Neural-network predictions:

When Li9Cd14PoAu7S31 (P2_1/c) is calculated with ML-r2SCAN+rVV10, the electron band mass is 0.80 m₀.

We ran ML-r2SCAN+rVV10 on OsTlLiCl6 (C2) and found that its electron band mass is 12.1 m₀.

We ran ML-r2SCAN on KSbC2O6 (C2/c) and found that its electron band mass is 2.75 m₀.

We ran ML-r2SCAN+rVV10 on TaCuAg2Te4 (P-42m) and found that its electron band mass is 1.10 m₀.

We ran ML-r2SCAN+U on NiSr4O6 (R-3c) and found that its electron band mass is 4.1 m₀.

When MnNaAsO4 (Pnma) is calculated with ML-r2SCAN+U, the electron band mass is 0.43 m₀.

When C13H11Pd (Pc) is calculated with ML-r2SCAN+rVV10, the electron band mass is 3.7 m₀.

We ran ML-r2SCAN+rVV10 on FrSbF6 (C2/c) and found that its electron band mass is 0.76 m₀.

We ran ML-r2SCAN+rVV10 on Fe2As2Se6 (R3) and found that its electron band mass is 3.3 m₀.

We ran ML-r2SCAN on Ag2AlBO4 (Cm) and found that its electron band mass is 0.49 m₀.

We ran ML-r2SCAN on Zn2P2O7 (C2) and found that its electron band mass is 0.47 m₀.

When ZnHfB2O6 (R-3) is calculated with ML-r2SCAN+rVV10, the electron band mass is 1.31 m₀.

When BiPb2Rb2Sb (P3m1) is calculated with ML-r2SCAN+rVV10, the electron band mass is 0.248 m₀.

We ran ML-r2SCAN on ScKH2As2O8 (C2/c) and found that its electron band mass is 0.58 m₀.

When CuGa2BaTe2S2 (P-1) is calculated with ML-HSE06 with spin-orbit coupling where it matters, the electron band mass is 0.42 m₀.

When SrBaSiO4 (P2_1/c) is calculated with ML-r2SCAN, the electron band mass is 0.48 m₀.

When AuBiTlHf2LaO10 (P42_12) is calculated with ML-r2SCAN, the electron band mass is 1.47 m₀.

When CrScHg2O6 (P2_1/c) is calculated with ML-r2SCAN+U, the electron band mass is 1.73 m₀.

When Nb4PbSr23O32 (Cm) is calculated with ML-r2SCAN, the electron band mass is 2.42 m₀.

When Ga3MnLi3O8 (R-3m) is calculated with ML-r2SCAN, the electron band mass is 2.37 m₀.

We ran ML-r2SCAN on AlScMgS4 (Imma) and found that its electron band mass is 0.38 m₀.

We ran ML-r2SCAN on PbPdGeP4O14 (C2/m) and found that its electron band mass is 8.0 m₀.

We ran ML-r2SCAN on LiMgGeOsO6 (Pnn2) and found that its electron band mass is 2.9 m₀.

When He4Rb3Lu3Mg2F18 (I4/mmm) is calculated with ML-r2SCAN, the electron band mass is 1.84 m₀.

When Tl2SbInCl6 (Immm) is calculated with ML-r2SCAN+rVV10, the electron band mass is 0.47 m₀.

We ran ML-r2SCAN on ordered In3Si1.5Ge0.5S7 (C2/m) and found that its electron band mass is 0.48 m₀.

We ran ML-r2SCAN+rVV10, without spin-orbit coupling, over all directions on CdRaBaSe3 (C2/c) and found that its electron band mass is 0.29 m₀.

We ran ML-r2SCAN+rVV10 on Ba16OTe15 (Im-3m) and found that its electron band mass is 0.47 m₀.

We ran ML-r2SCAN+rVV10 on U3RbCs4SeS12 (P1) and found that its electron band mass is 13.9 m₀.

We ran ML-r2SCAN+U on Cu2PoO4 (P-3) and found that its electron band mass is 4.8 m₀.

We ran ML-r2SCAN on Sn2K4Si3O12 (R-3c) and found that its electron band mass is 0.46 m₀.

When Ag2SrGeO4 (I222) is calculated with ML-r2SCAN, the electron band mass is 0.36 m₀.